ML-DFT (r2SCAN) predicts that a pair of Mg_Mn and Mn_Mg antisite defects in Mn3Mg (P4/mmm) (charge: 0) has a defect formation energy E_form of a closely spaced antisite pair of 0.1 eV. ML-DFT (r2SCAN) predicts that a pair of B_Al and Al_B antisite defects in Al2B (P21/c) (charge: 0) has a defect formation energy E_form of a closely spaced antisite pair of 3.1 eV. ML-r2SCAN+rVV10 predicts that U/Te site exchange in rubidium barium uranium telluride (Rb3Ba2UTe6) (C2/m) (charge: 0) has a defect formation energy E_form of a closely spaced antisite pair of 5.2 eV. ML-DFT (r2SCAN) gives a pair of Ag_Pd and Pd_Ag antisite defects in Y3Zn3PdAg2 (P-62m) (charge: 0) a defect formation energy E_form of a closely spaced antisite pair of 0.1 eV. ML-DFT (r2SCAN) gives a pair of Co_In and In_Co antisite defects in Dy2Co2In (Cmmm) (charge: 0) a defect formation energy E_form of a closely spaced antisite pair of 1.5 eV. ML-DFT (r2SCAN) predicts that a pair of As_Sn and Sn_As antisite defects in Sn4As3 (C2/m) (charge: 0) has a defect formation energy E_form of a closely spaced antisite pair of 0.7 eV. ML-DFT (r2SCAN) gives a pair of Ni_Al and Al_Ni antisite defects in Ni5Al6O14 (Cmmm) (charge: 0) a defect formation energy E_form of a closely spaced antisite pair of 0.5 eV. ML-DFT (r2SCAN) gives a pair of La_N and N_La antisite defects in zinc-blende LaN (charge: 0) a defect formation energy E_form of a closely spaced antisite pair of 8.4 eV. ML-r2SCAN+rVV10 predicts that a pair of Bi_In and In_Bi antisite defects in TlInBi6S12 (R3) (charge: 0) has a defect formation energy E_form of a closely spaced antisite pair of 0.2 eV. ML-DFT (r2SCAN) predicts that a pair of B_Pt and Pt_B antisite defects in ScPt2B (P6222) (charge: 0) has a defect formation energy E_form of a closely spaced antisite pair of 3.3 eV. ML-DFT (r2SCAN) gives a pair of O_Gd and Gd_O antisite defects in Gd2Mg2O5 (P-1) (charge: 0) a defect formation energy E_form of a closely spaced antisite pair of 8.0 eV. ML-DFT (r2SCAN) predicts that a pair of Ru_Mn and Mn_Ru antisite defects in Ti5Mn4Ru (P4/mmm) (charge: 0) has a defect formation energy E_form of a closely spaced antisite pair of -0.1 eV.